Machine-learning estimates, not calculations

| formula | functional | ideal work of separation [J m-2] |
|---|---|---|
| P-421m BaSe3(001)/Pca21 ZrO2(100) interface | ML-estimated r2SCAN+rVV10 | 0.63 |